Surrogate-model predictions

Crystal, Method, Remark, Work of separation [J/m²]
I4/mmm In(001) on P-6m2 GaSe(0001), ML-estimated r²SCAN+rVV10, this method failed a lab check: work of separation, 0.34
cubic TiIr3(110)/B2 VTc(111) junction, ML-estimated r²SCAN+rVV10, -, 6.26